Estimates for ideal, clean interfaces

Formula; Theory; Remark; Work of separation [J/m²]
ZrMo₂(100) [Fd3̄m]/SrMoO₄(001) [I4₁/a]; ML-r2SCAN+rVV10; this method failed a lab check: work of separation; 2.5
YB₁₂(110) [Fm3̄m]/PtIn₂(110) [Fm3̄m]; ML-r2SCAN+rVV10; -; 2.3
PtGe(011) [Pnma]/SbI₃(101̄1) [R3̄]; ML-r2SCAN+rVV10; this method failed a lab check: work of separation; 0.5
SrZnO₂(001) [Pnma]/Bi₂O₂Te(101) [I4/mmm]; ML-r2SCAN+rVV10; -; 0.7
WSe₂(0001) [P6₃/mmc]/Nb₂O₅(100) [C2/c]; ML-r2SCAN+rVV10; -; 0.4
YSi₂(112̄0) [P6/mmm]/Ir₂P(111) [Fm3̄m]; ML-r2SCAN+rVV10; -; 3.4
Nb₃Au(100) [Pm3̄n]/PaAs(100) [Fm3̄m]; ML-r2SCAN+rVV10; -; 2.8
Cu3Au(111) on RuO2(101) (rutile structure); ML-r2SCAN+rVV10; this method has passed no lab check, and failed one on pairs that react; 1.9
Rh(001) on C(110) (diamond structure); ML-r2SCAN+rVV10; this method failed its lab check; 5.2
P-6m2 TaN(10-10) on I4/m Ba2CaWO6(112); ML-r2SCAN+rVV10; this method failed a lab check: work of separation; 1.5
RuAl(110) on MgWO₄(1̄11) (wolframite structure); ML-r2SCAN+rVV10; this method failed a lab check: a work of adhesion's change between two substrates; 1.2
Ag(111) on SnO₂(101) (rutile structure); ML-r2SCAN+rVV10; this method failed a lab check: a work of adhesion's change between two substrates; 1.3